Machine-learning estimates for possibly hypothetical materials (not simulated directly)

Crystal & Space group & Case & Method & Remark & ε(−1/0) − E_v [eV] \\
\hline
CuBe2BSe4 & I-42m, #121 & point defect Se_B & ML-DFT-HSE06 & further charges may be stable & 1.29 \\
alumina & C2/m, #12 & point defect Hf_Al & ML-DFT-HSE06 & further charges may be stable & 6.16 \\